Estimated by a model fitted to DFT

[ML-estimated r²SCAN+rVV10] P-3m1 La2O2Se(01-11) on Pbca ZnSb(001): interfacial work of separation = 0.46 J m⁻²
[ML-estimated r²SCAN+rVV10] F-43m TiPtGe(110) on F-43m InP(110): interfacial work of separation = 2.49 J m⁻²
[ML-estimated r²SCAN+rVV10] P2/c ScNbO4(010) on I4/mmm Ba2ZrS4(001): interfacial work of separation = 1.17 J m⁻²
[ML-estimated r²SCAN+rVV10] cubic HfO₂ (110) on rhombohedral BaTiF₆ (01-12): interfacial work of separation = 2.1 J m⁻²